A fitted model's guesses for real and hypothetical materials (not simulated directly)

1L GeSe/Ru (10-11); ML-r2SCAN+rVV10; unrelaxed W_sep 3.70 J m-2
Al4Cu4Ti3 in Immm, pair of Cu_Al and Al_Cu antisite defects, charge: 0; ML-DFT (r2SCAN); formation energy of a close antisite pair 0.47 eV
YCaSbSe4 in P2/m, at 300 kelvin; ML-r2SCAN+rVV10; isotopically pure lattice thermal conductivity 3.01 W/mK
BiAl0.25Y0.75O3/PbSnO3 on BaSnO3(001); an ML model of a dielectric-dependent hybrid + SOC (remark: this method failed a lab check); Ec(second layer) - Ec(first layer) -0.83 eV
amorphous Ge73Si27 oxide; ML-r2SCAN+rVV10 (remark: a learned potential made the glass); mass per unit volume 3.25 g/cm^3
amorphous Y42.3La4.2O21.4N32.1; ML-r2SCAN with HSE06's shift (remark: a learned potential made the glass; this method failed a lab check); estimated Eg (Tauc) 2.74 eV
a-La0.7In0.3O1.09N0.27/4H-SiC stack; ML-r2SCAN with hybrid band edges (remark: a learned potential made the glass; this method failed a lab check); CBO (insulator relative to the semiconductor) -0.77 eV
amorphous Si-K-P-Mg-O (cation ratio Si:K:P:Mg = 59:24:12:5); ML-r2SCAN with HSE06's shift (remark: a learned potential made the glass; this method failed a lab check); estimated Eg (Tauc) 6.61 eV
MgNi3B4O10 in P1; ML-hybrid DFT (HSE06); high-frequency dielectric constant 3.12
Be4MgSe5 in P3m1; ML-HSEsol (remark: without LO-TO splitting); ω_max(Γ) 618 1/cm
La4GeSe2S in Imma; ML-r2SCAN+rVV10 (remark: without LO-TO splitting); ω_max(Γ) 217 1/cm
Tl (0001)/β-YF3-type YF3 (001) stack; ML-r2SCAN+rVV10 with HSE06 band edges; barrier height ΦBn 3.84 eV
MnCa2N(150) in Cmcm; ML-DFT (r2SCAN); work function Φ 2.75 eV
Sn4Cd8Ge3SiP16 in I-4; ML-DFT (r2SCAN); lattice contribution to the thermal conductivity at 300 K (directional average, single isotope per element, r2SCAN + BTE) 10.0 W/mK
La0.5Y0.5ScO3/SrSnO3 on BaSn0.25Ti0.75O3(001); an ML model of a dielectric-dependent hybrid + SOC (remark: this method failed a lab check); Ec(second layer) - Ec(first layer) -2.60 eV
In0.75Ga0.25As/In on Si0.5Ge0.5(001); ML-HSE06 + SOC (remark: this method failed a lab check); Ev(first layer) - Ev(second layer) 0.01 eV
amorphous tungsten-hafnium-boron (86 at.% W, 4 at.% Hf and 10 at.% B); ML-DFT (r2SCAN) (remark: a learned potential made the glass); mass per unit volume 16.65 g/cm^3
amorphous Hf64Zr21Cu15 oxide; ML-r2SCAN+rVV10 (remark: a learned potential made the glass); Young's modulus 139 GPa
Ga4LaSr2(001) in Immm; ML-DFT (r2SCAN); surface energy σ 0.42 J m-2
BiB7O12 in P1; ML-PBEsol+U; static dielectric constant κ 5.72
amorphous Ga74Ta26 oxide; ML-DFT (r2SCAN) (remark: a learned potential made the glass); estimated energy gap including band tails 3.61 eV
Fr2MoF5·H2O in Cmcm; ML-DFT (r2SCAN); effective mass of electrons 0.94 mₑ
In0.75Al0.25P/GaAs0.9375Sb0.0625 on GaAs(001); ML-HSE06 + SOC (remark: this method failed a lab check); Ev(first layer) - Ev(second layer) -0.62 eV
SnZn4V4O15 in R-3c; ML-r2SCAN+U; mh* 6.4 mₑ